Q: What does ML-r²SCAN+rVV10 give for orthorhombic AgCu2PS4(010) on a rhombohedral Cs2O(0001) substrate (remark: this method failed a lab check)?
A: The work per unit area to separate the interface into two free surfaces is 0.35 J m-2.

Q: What does ML-HSE06 with spin–orbit coupling give for Al0.6875Ga0.3125As0.375Sb0.625/Al0.875Ga0.125As0.4375Sb0.5625 on InP(001) (remark: this method failed a lab check)?
A: The VBO (Al0.6875Ga0.3125As0.375Sb0.625 relative to Al0.875Ga0.125As0.4375Sb0.5625) is 0.18 eV.

Q: What does ML-r²SCAN with HSE06 band edges give for Te on P's site in Zr2Ir2BiP (Pm) (remark: further charges may be stable)?
A: The charge-state transition level (+/0) referenced to the VBM is 1.00 eV.

Task: estimate the ML-r²SCAN+rVV10 result for fcc Au(111) on an orthorhombic Cu2GeS3(101) substrate, coincidence cell 3 (remark: this method failed a lab check).
Answer: work per unit area to separate the interface into two free surfaces 1.17 J m-2